Output of a DFT surrogate for real and hypothetical materials (not simulated directly).

We ran ML-DFT-r2SCAN on LiLaGeO4 in Pnma and found that its CBM effective mass is 0.55 m₀. We ran ML-DFT-r2SCAN on BaMgMoO₅ in P6₃/mmc and found that its CBM effective mass is 2.13 m₀. We ran ML-r²SCAN+U on MgTaWO₆ in P4₂nm and found that its CBM effective mass is 3.1 m₀. We ran ML-r²SCAN+rVV10 on RaMg₃Te₄ in P6₃/mmc and found that its CBM effective mass is 0.38 m₀.